Values estimated by a neural network for possibly hypothetical materials (not simulated directly).

With ML-r2SCAN+U and HSE06, we obtain for NiMo2O7 (P2/c) a total IR intensity of 10770 km/mol.
With ML-r2SCAN+rVV10, we obtain for TaRb3TeSe3 (R3m, rhombohedral) a frequency of the highest phonon mode of 285 cm⁻¹.
Calculations on ZnPu (P4/mmm, tetragonal) with ML-r²SCAN yield a solar absorptance α_s (opaque) of 39.8 %.
With ML-r²SCAN, we obtain for MnCuSi2 (Immm) a magnetic moment of 0.001 μB/atom.